Approximate values from a learned model for materials that may not exist (not first-principles results)

glassy TiO2-La2O3-GeO2 (14.9 mol% La2O3 and 14.9 mol% GeO2, balance TiO2); ML-r²SCAN+rVV10 (remark: a learned potential made the glass); mean cation coordination number: 6.0
glassy Ta2O5-doped SiO2 (7 mol% Ta2O5); ML-r²SCAN+rVV10 (remark: a learned potential made the glass); mean cation coordination number: 4.1
glassy Ta0.55Si0.45O1.26N0.68; ML-r²SCAN+rVV10 (remark: a learned potential made the glass); mean cation coordination number: 4.7
glassy Ta2O5-ZrO2-SiO2-Nb2O5 (31.8 mol% SiO2, 22.3 mol% Ta2O5 and 5.1 mol% Nb2O5, balance ZrO2); ML-r²SCAN+rVV10 (remark: a learned potential made the glass); mean cation coordination number: 5.4
amorphous B57Si43 oxynitride with 22% N; ML-r²SCAN+rVV10 (remark: a learned potential made the glass); mean cation coordination number: 3.4
amorphous La43Nb33Ta24 oxide; ML-r²SCAN+rVV10 (remark: a learned potential made the glass); mean cation coordination number: 6.5
glassy Al2O3-Lu2O3-HfO2-SiO2 (23.8 mol% HfO2, 17.5 mol% SiO2 and 15.9 mol% Lu2O3, balance Al2O3); ML-r²SCAN+rVV10 (remark: a learned potential made the glass); mean cation coordination number: 5.1
glassy B2O3-BaO (42.5 mol% BaO, balance B2O3); ML-r²SCAN+rVV10 (remark: a learned potential made the glass); mean cation coordination number: 4.7
amorphous Ga47Si23Zn17W13 oxide; ML-r²SCAN+rVV10 (remark: a learned potential made the glass); mean cation coordination number: 4.4
glassy Hf0.76Te0.24ON0.67; ML-r²SCAN+rVV10 (remark: a learned potential made the glass); mean cation coordination number: 5.6
glassy Al2O3-HfO2-Na2O (41.9 mol% Al2O3 and 5.1 mol% Na2O, balance HfO2); ML-r²SCAN+rVV10 (remark: a learned potential made the glass); mean cation coordination number: 5.3
glassy Sc0.62P0.38O0.77N0.74; ML-r²SCAN+rVV10 (remark: a learned potential made the glass); mean cation coordination number: 5.0
amorphous In49Ti36Se10Hf5 oxide; ML-r²SCAN+rVV10 (remark: a learned potential made the glass); mean cation coordination number: 5.6
glassy SnO2-WO3-ZnO-Ga2O3 (24.6 mol% WO3, 13.3 mol% ZnO and 2.6 mol% Ga2O3, balance SnO2); ML-r²SCAN+rVV10 (remark: a learned potential made the glass); mean cation coordination number: 5.5
glassy La2O3/HfO2-doped Al2O3 (18.4 mol% La2O3 and 5.8 mol% HfO2); ML-r²SCAN+rVV10 (remark: a learned potential made the glass); mean cation coordination number: 5.0
glassy SiO2-Ta2O5 (25.8 mol% Ta2O5, balance SiO2); ML-r²SCAN+rVV10 (remark: a learned potential made the glass); mean cation coordination number: 4.5